According to ML-r2SCAN+rVV10, CrCuMo2O8 (P2/c) has a predicted band gap of 0.4 eV.
At the ML-r2SCAN+rVV10 level, an In3P2(001) slab (P-4m2) shows a surface energy γ of 0.6 J/m^2.
According to ML-r2SCAN, a LiCrN2(0001) slab (R3m) has a vacuum work function of 2.2 eV.
According to ML-r2SCAN+rVV10, TaTi2Se3 in bilayer form (remark: this method failed a lab check) has a work of adhesion of 0.44 J/m^2.
At the ML-r2SCAN level, the (10-11) surface of Sr2Pd17 (R-3m) shows a vacuum work function of 4.1 eV.
According to ML-r2SCAN+rVV10 with HSE06 band edges, an Al(111) (Fm-3m) contact to SiO2(10-10) (P3221) (remark: this method failed a lab check) has an E_c − E_F at the interface of 3.1 eV.
At the ML-r2SCAN+rVV10 level, Sb/Ge site exchange in Sb4GeTe7 (P-3m1) (charge: 0) shows a formation energy of a pair of neighbouring anti-site defects of 0.1 eV.
At the ML-r2SCAN level, Yb3Ge5 on AlSb(110) shows a γ_int of 0.3 J/m^2.
According to ML-r2SCAN, a Pd7AgAs2(001) slab (I4/mmm) has a vacuum work function of 4.9 eV.
According to ML-r2SCAN, a UMg2Ni(010) slab (Cmcm) has a surface energy γ of 1.1 J/m^2.
According to ML-HSE06 on a learned potential's paths, O diffusion via vacancies in ZrTi11O24 (Cm) (ion charge: -2, path: the easiest) has a migration energy of 0.8 eV.
According to ML-r2SCAN+rVV10 with HSE06 band edges, Pm-3m ScPd3(111) on P-3m1 La2O3(01-11) (remark: this method failed a lab check) has an E_c − E_F at the interface of 1.9 eV.